ML estimates for known or invented materials.

Calculations on MoRu6Mg5 (Immm) with ML-r²SCAN yield a K0 of 152 GPa.
With ML-r²SCAN, we obtain for ThHf₂O₆ (No. 162) a K0 of 174 GPa.